These calculated values have been blurred a little, so none is exact

{"formula": "3C-SiC", "case": "Al on Si's site next to a vacancy of Si", "xc": "approximate HSE06", "remark": "Al_Si–v_Si(0) can rearrange into a lower defect; Al_Si–v_Si(-1) can rearrange into a lower defect; Al_Si–v_Si can rearrange into a lower defect", "ε(0/-1) − E_V [eV]": 0.52}